According to ML-r2SCAN meta-GGA, Pt2InHf in P-6m2 has an average sound speed v_avg of 2.2 km/s.
At the ML-r2SCAN meta-GGA level, TiNbVSn in F-43m shows an average sound speed v_avg of 3.2 km/s.